Estimates for ideal, clean interfaces

Im-3m Ta(100) on P-3m1 Ni2In3(10-10)
functional: estimated r²SCAN+rVV10
work of separation: 3.72 J/m²

cubic FeRh(110)/cubic Ti2C(110)
functional: estimated r²SCAN+rVV10
work of separation: 3.77 J/m²

rhombohedral SnSb2Te4(0001)/cubic BeSe(111)A
functional: estimated r²SCAN+rVV10
work of separation: 0.27 J/m²

orthorhombic PtGeSe(010)/rhombohedral CuRhO2(01-12)
functional: estimated r²SCAN+rVV10
work of separation: 1.28 J/m²